## C15H14N2O5W (P21, monoclinic), neutral V_H, μ_H at the H-rich limit
ML-r²SCAN results
formation energy: 1.86 eV

## ruthenium osmium phosphide (RuOs3P8) (P2/m, monoclinic), neutral V_P, μ_P at the P-rich limit
ML-r²SCAN results
formation energy: 3.76 eV

## SrHg4Cd intermetallic (P-6, hexagonal), neutral V_Hg, μ_Hg at the Hg-rich limit
ML-r²SCAN results
formation energy: 0.35 eV

## scandium zinc silicide (ScZn2Si) (P4/mmm, tetragonal), neutral V_Sc, μ_Sc at the Sc-rich limit
ML-r²SCAN results
formation energy: 3.01 eV

## TaCo5Al (P4/mmm), neutral Co vacancy, Co-rich
ML-r²SCAN results
formation energy: 1.34 eV

## calcium hafnium nitride (CaHf4N6) (Cmcm, orthorhombic), neutral V_N, μ_N at the N-rich limit
ML-r²SCAN results
formation energy: 2.94 eV

## barium calcium silicide (BaCa2Si2) (P21/m, monoclinic), neutral V_Si, μ_Si at the Si-rich limit
ML-r²SCAN results
formation energy: 1.76 eV

## Gd7ScNb8O32 (C2), neutral O vacancy, O-rich
ML-HSE results
formation energy: 5.76 eV

## C8NaSb2TaTi8 (P3m1, trigonal), neutral V_Na, μ_Na at the Na-rich limit
ML-r²SCAN results
formation energy: 0.15 eV

## titanium aluminum nitride (Ti3AlN) (P4/mbm, tetragonal), neutral V_N, μ_N at the N-rich limit
ML-r²SCAN results
formation energy: 4.41 eV

## B2KO6Ta (R-3, rhombohedral), neutral V_O, μ_O at the O-rich limit
ML-r²SCAN results
formation energy: 6.37 eV

## niobium zirconium nitride (NbZr4N4) (I4/m, tetragonal), neutral V_N, μ_N at the N-rich limit
ML-r²SCAN results
formation energy: 3.76 eV

## zinc gallium nitride (Zn3GaN3) (P63/m, hexagonal), neutral V_Zn, μ_Zn at the Zn-rich limit
ML-r²SCAN results
formation energy: 2.90 eV

## Sr3Mg2In intermetallic (P-3m1, trigonal), neutral V_Sr, μ_Sr at the Sr-rich limit
ML-r²SCAN results
formation energy: 1.41 eV

## C2H6KO6P (P21/c, monoclinic), neutral V_H, μ_H at the H-rich limit
ML-r²SCAN+rVV10 results
formation energy: 2.33 eV

## Ba4O4Se3 (Amm2), neutral Se vacancy, Se-rich
ML-r²SCAN results
formation energy: 1.28 eV